Compound & Symmetry & System & Theory & Heat of solution ΔH_sol from the pure element [eV] \\
\hline
Li & I4/mmm, tetragonal & dilute Co impurity & ML-r2SCAN & 0.8 \\
Sc & P63/mmc & dilute Zr solute & ML-r2SCAN & 0.3 \\